Estimated by a model fitted to DFT

## wurtzite GaN (P63mc), Sr on Ga's site next to Ta on Ga's site
ML-estimated hybrid DFT (HSE06) results
association energy (Fermi energy at the valence band edge, > 0 is attractive): 0.27 eV

## bixbyite Sc₂O₃, iron hopping between interstitial positions, q = +3
ML-predicted DFT (r2SCAN) results
migration barrier: 1.53 eV

## β-Si3N4 (P63/m), Mg on Si's site next to Ta on Si's site
surrogate hybrid DFT (HSE06) results
association energy ((Mg_Si–Ta_Si)⁺¹ from Mg_Si⁰ + Ta_Si⁺¹, > 0 is attractive): 0.69 eV

## α-quartz SiO₂, pair made of a beryllium interstitial and a silicon-site vacancy
ML-hybrid DFT (HSE06) results
association energy ((V_Si–Beᵢ)⁻¹ from V_Si⁻³ + Beᵢ⁺², > 0 is attractive): 6.58 eV

## sinoite (Si₂N₂O), pair made of sulfur at the nitrogen position and iodine at the oxygen position
surrogate hybrid DFT (HSE06) results
association energy ((I_O–S_N)⁰ from I_O⁻¹ + S_N⁺¹, > 0 is attractive): 1.13 eV

## Mg1 O1 (Fm3̄m), pair made of a hydrogen interstitial and carbon at the oxygen position
estimated hybrid DFT (HSE06) results
association energy ((C_O–Hᵢ)⁺³ from C_O⁺² + Hᵢ⁺¹, > 0 is attractive): 0.43 eV

## wurtzite AlN (P6₃mc), pair made of zinc at the aluminum position and tin at the aluminum position
estimated hybrid DFT (HSE06) results
association energy ((Sn_Al–Zn_Al)⁺¹ from Sn_Al⁺¹ + Zn_Al⁰, > 0 is attractive): 0.1 eV

## 4H-SiC, pair made of titanium at the silicon position and antimony at the silicon position
surrogate hybrid DFT (HSE06) results
remark: shallow levels aren't counted
(+1/0) thermodynamic transition level above the valence band edge: 2.54 eV

## beta-Ga₂O₃ (C2/m), pair made of a beryllium interstitial and hafnium at the gallium position
ML-hybrid DFT (HSE06) results
association energy ((Hf_Ga–Beᵢ)⁺³ from Hf_Ga⁺¹ + Beᵢ⁺², > 0 is attractive): -0.78 eV

## baddeleyite (ZrO₂), pair made of lanthanum at the zirconium position and iodine at the oxygen position
ML-predicted hybrid DFT (HSE06) results
association energy ((I_O–La_Zr)⁻² from I_O⁻¹ + La_Zr⁻¹, > 0 is attractive): 0.55 eV

## zinc-blende CdTe (F-43m), Ca on Cd's site next to interstitial Cu
ML-estimated hybrid DFT (HSE06) results
association energy ((Ca_Cd–Cuᵢ)⁺¹ from Ca_Cd⁰ + Cuᵢ⁺¹, > 0 is attractive): 0.12 eV

## CaF2 (Fm-3m), Ge on Ca's site next to Ta on Ca's site
ML-estimated hybrid DFT (HSE06) results
remark: shallow levels aren't counted
(-1/-2) thermodynamic transition level above the valence band edge: 8.35 eV

## zincblende ZnSe, vacancy-assisted diffusion of substitutional zirconium on zinc sites, q = -2
ML-estimated DFT (r2SCAN) results
migration barrier: 1.65 eV

## monoclinic HfO₂ (P2₁/c), pair made of carbon at the hafnium position and barium at the hafnium position
estimated hybrid DFT (HSE06) results
association energy ((Ba_Hf–C_Hf)⁻² from Ba_Hf⁻² + C_Hf⁰, > 0 is attractive): 1.63 eV

## h-BN (P63/mmc), Mn on B's site next to Si on B's site
estimated hybrid DFT (HSE06) results
association energy ((Mn_B–Si_B)⁺¹ from Mn_B⁰ + Si_B⁺¹, > 0 is attractive): 0.48 eV

## rutile SnO₂, pair made of indium at the tin position and beryllium at the tin position
surrogate hybrid DFT (HSE06) results
association energy (Fermi energy at the conduction band edge, > 0 is attractive): -0.62 eV

## 2H-MoS2 (P63/mmc), Ta on Mo's site next to Y on Mo's site
ML-predicted hybrid DFT (HSE06) results
remark: shallow levels aren't counted
(-2/-3) thermodynamic transition level above the valence band edge: 1.05 eV

## zincblende InP, pair made of phosphorus on the indium site and iron at the indium position
estimated hybrid DFT (HSE06) results
association energy ((Fe_In–P_In)⁺¹ from Fe_In⁻¹ + P_In⁺², > 0 is attractive): 0.66 eV

## zinc-blende SiGe (F-43m), interstitial C next to interstitial vanadium (V, which isn't a vacancy), an ordered alloy
ML-predicted hybrid DFT (HSE06) results
association energy (Fermi energy at the valence band edge, > 0 is attractive): 1.11 eV

## rutile GeO₂, pair made of a manganese interstitial and a manganese interstitial
ML-estimated hybrid DFT (HSE06) results
remark: shallow levels aren't counted
(+2/+1) thermodynamic transition level above the valence band edge: 2.99 eV

## wurtzite BeO (P63mc), B on Be's site next to Y on Be's site
ML-hybrid DFT (HSE06) results
remark: shallow levels aren't counted
(+2/0) thermodynamic transition level above the valence band edge: 6.35 eV

## hexagonal La₂O₃, pair made of hafnium at the lanthanum position and boron at the lanthanum position
ML-estimated hybrid DFT (HSE06) results
association energy ((B_La–Hf_La)⁻¹ from B_La⁻² + Hf_La⁺¹, > 0 is attractive): 0.64 eV

## bixbyite In₂O₃, pair made of beryllium at the indium position and aluminum at the indium position
surrogate hybrid DFT (HSE06) results
remark: shallow levels aren't counted
(0/-1) thermodynamic transition level above the valence band edge: 1.33 eV

## c-Si, pair made of a nitrogen interstitial and a substitutional aluminum atom
ML-hybrid DFT (HSE06) results
association energy ((Al_Si–Nᵢ)⁰ from Al_Si⁻¹ + Nᵢ⁺¹, > 0 is attractive): 1.15 eV

## wurtzite ZnO, pair made of tantalum at the zinc position and gallium at the zinc position
ML-hybrid DFT (HSE06) results
association energy (neutral pair from neutral constituents, > 0 is attractive): -0.48 eV

## rhombohedral perovskite LaAlO₃, pair made of a vanadium interstitial and silicon at the lanthanum position
ML-estimated hybrid DFT (HSE06) results
association energy ((Si_La–vanadiumᵢ)⁰ from Si_La⁰ + vanadiumᵢ⁰, > 0 is attractive): 2.45 eV

## Ga1 In1 O4 Zn1 (P2/m), pair made of silicon at the zinc position and lithium at the zinc position, an ordered alloy
ML-predicted hybrid DFT (HSE06) results
association energy (Fermi energy at the valence band edge, > 0 is attractive): 0.08 eV

## C (Fd-3m), F on C's site next to interstitial Cr
estimated hybrid DFT (HSE06) results
remark: shallow levels aren't counted
(0/-1) thermodynamic transition level above the valence band edge: 3.75 eV

## Ge (Fd-3m), Ga migration by the vacancy mechanism, diamond-cubic, on Ge's site, paired with a vacancy of Ge, charge 0
estimated DFT (r2SCAN) results
migration barrier: 0.92 eV

## SnO (P4/nmm), C migration by the interstitial mechanism, tetragonal, charge +4
estimated hybrid DFT (HSE06) results
migration barrier: 1.23 eV

## Hf1 O4 Si1 (I4₁/amd), pair made of lanthanum at the hafnium position and gallium at the hafnium position
ML-hybrid DFT (HSE06) results
association energy (neutral pair from neutral constituents, > 0 is attractive): 0.84 eV